A fitted model's guesses for materials that may not exist (not simulated directly)

[ML-DFT-HSE06] C6H15ClN2Se [P-1, triclinic]: estimated minimum direct band gap = 4.5 eV
[ML-DFT-HSE06] ordered K0.5Na0.5BBr4 [P2_1/c, monoclinic]: estimated minimum direct band gap = 5.8 eV
[ML-DFT-HSE06] Na2MnZr6Cl15 [Pc, monoclinic]: estimated minimum direct band gap = 1.9 eV
[ML-DFT-r2SCAN] Rb3GdAs2O6 [P-3m1, trigonal]: estimated minimum direct band gap = 3.8 eV
[ML-r2SCAN+U] Cs3PuCl6 [P2_1/c, monoclinic]: estimated minimum direct band gap = 2.1 eV
[ML-DFT-r2SCAN] LiLa2SbS5 [Pnma]: estimated minimum direct band gap = 1.7 eV
[ML-DFT-r2SCAN] Cs2Cu2HfS4 [C2/m]: estimated minimum direct band gap = 0.5 eV
[ML-DFT-HSE06] Zn2MgSe3 [I-4m2]: estimated minimum direct band gap = 2.7 eV
[ML-DFT-r2SCAN] LaTaO2(TeO3)2 [Cmce, orthorhombic]: estimated minimum direct band gap = 3.5 eV
[ML-DFT-HSE06] C10H10BCl2F4In [Pmmn, orthorhombic]: estimated minimum direct band gap = 4.4 eV
[ML-DFT-HSE06] AsBrO2F6 [P2/c, monoclinic]: estimated minimum direct band gap = 3.8 eV
[ML-DFT-HSE06] TiO(PO3)2 [P2_1/m, monoclinic]: estimated minimum direct band gap = 4.4 eV
[ML-DFT-HSE06] Pd2PuO6 [P4_2/mnm, tetragonal]: estimated minimum direct band gap = 1.3 eV
[ML-HSE06+D3] InFe4NiO7 [P2/m, monoclinic]: estimated minimum direct band gap = 1.5 eV
[ML-r2SCAN+D4] ordered NaBr0.5Cl0.5 [R-3m, rhombohedral]: estimated minimum direct band gap = 5.2 eV
[ML-DFT-r2SCAN] Al2In2Pb2O9 [Pbca, orthorhombic]: estimated minimum direct band gap = 2.0 eV